{"compound": "Ra2CaO3", "space_group": "Fddd, #70", "method": "ML-r²SCAN", "ε_s": 39.0}
{"compound": "amorphous Si84Au11La5 oxide", "method": "an ML model of a learned potential", "density [g/cc]": 2.66}